- BaLaMnS4 (Cm): ML-r2SCAN meta-GGA hole mass 1.3 m_e
- SrNiBi<sub>2</sub> (C2/m): ML-r2SCAN+rVV10 energy of formation -0.5 eV/atom
- interface of Al<sub>0.0625</sub>Ga<sub>0.9375</sub>As<sub>0.5625</sub>Sb<sub>0.4375</sub> with InP on GaAs(001): ML-HSE06+SOC (remark: this method failed a lab check) hole barrier from the first layer into the second 0.8 eV
- PbIrCl6 (P-1), (001) surface, from the bulk band edges: ML-r2SCAN+rVV10 ionization energy 6.8 eV
- Ca<sub>3</sub>AlN<sub>3</sub> (P2<sub>1</sub>/c), migration of the Ca interstitial, ion charge: 2, path: the easiest: ML-r2SCAN on a learned potential's paths migration barrier 0.6 eV
- CrNb<sub>3</sub>O<sub>6</sub> (R-3), Nb vacancy: ML-r2SCAN with HSE06 band edges (remark: further charges may be stable) transition level above valence band (+1/0) 0.3 eV
- NaCl(100) on a hexagonal GaN(10-10) substrate: ML-r2SCAN+rVV10 with HSE06 band edges valence offset (film less substrate) -2.4 eV
- ZrWN<sub>2</sub> (P2<sub>1</sub>/m): ML-r2SCAN, quasi-harmonic to first order mean linear thermal expansion at 300 K by r2SCAN 6 10⁻⁶/K